# Properties predicted by machine learning for materials that may not exist

compound, symmetry, method, result
CaWO4 (calcium tungstate), #13, ML-DFT (r2SCAN), ε∞ 3.93
Ho(HSiO2)3, #160, ML-DFT (r2SCAN), ε∞ 2.74
RhSb2, P21/c, ML-HSEsol, ε∞ 25.5
KCa3Si3H5N8, #156, ML-DFT (r2SCAN), ε∞ 3.59
Cs4UMoO8, P-62c, ML-hybrid DFT (HSE06), ε∞ 3.19
CdAlSbS, #9, ML-DFT (r2SCAN), ion-clamped dielectric constant (r²SCAN) 7.94
Cu2MgSiTe3S, Cm, ML-DFT (r2SCAN), ion-clamped dielectric constant (r²SCAN) 8.5
HgFe2Se4, #2, ML-DFT (r2SCAN), ε∞ 11.4
K2GeHf6O15, #2, ML-DFT (r2SCAN), ion-clamped dielectric constant (r²SCAN) 3.67
CsBiCdTe3, #63, ML-r²SCAN and r²SCAN+rVV10, ε∞ 10.2
V2InBiO8, #8, ML-DFT (r2SCAN), ion-clamped dielectric constant (r²SCAN) 4.59
ZnSiO3, P-1, "ML-HSE06, on the structure from r²SCAN", HSE06 electronic dielectric constant 2.71
Mn2PbPdS4, Ama2, ML-DFT (r2SCAN), ε∞ 10.0
RuTi7Si16O48, P2, ML-DFT (r2SCAN), ion-clamped dielectric constant (r²SCAN) 3.46
Ag2CaSnS4, #121, ML-hybrid DFT (HSE06), ε∞ 5.16
B2Te3, #14, ML-r²SCAN and r²SCAN+rVV10, ε∞ 7.94